Estimates for ideal, clean interfaces

P63/mmc Tl(10-10) on P4/nmm InBi(001) | estimated r²SCAN+rVV10 | ideal work of separation: 0.6 J/m2